crystal, space group, functional, result
CsMgF3 (cesium magnesium fluoride), R-3m, ML-DFT-r2SCAN, zero point energy 44.2 meV/atom
Bi4Te3Se3, R3m, ML-GW (G0W0 from r2SCAN), predicted least direct gap 0.72 eV
Y5Ag4Al, P4/mmm, ML-DFT-r2SCAN, Poisson ratio 0.306
TiMnV2P2, Pm, ML-DFT-r2SCAN, states at Fermi level 0.499 per eV per atom